A fitted model's guesses for known or invented materials

[ML-r2SCAN with HSE06 band edges] NaRuF6 [R-3, No. 148], zirconium substituting for ruthenium (remark: further charges may be stable): transition level below conduction band (+1/0) = 3.3 eV
[ML-r²SCAN] Hf3ZrRh12 [P-31m]: mean interband ε2 from 800 to 2500 nm = 45
[ML-r2SCAN+rVV10] BaCaMgSb2 [Cmc2_1, No. 36], T/K = 300: tunnelling percent of conductivity = 4
[ML-r2SCAN with HSE06 band edges] PtAl2 contact to diamond(111) (remark: this method failed a lab check): hole barrier = 0.8 eV
[ML-r²SCAN] Ti3CoRh2 [P4/mmm, No. 123]: states at the Fermi level = 0.8 per eV per atom
[ML-r²SCAN] RuP2O6 [P4_2/mnm, No. 136]: lead of parallel spins over the best other order = -6 meV per magnetic atom
[ML-r2SCAN shifted to the HSE06 gap] SrGeAs2 [I-42d, No. 122]: refractive index at 589 nm (across c) = 4.2
[ML-r²SCAN] FeIn2Se4 [I-4]: elastic constant (C13) = 28 GPa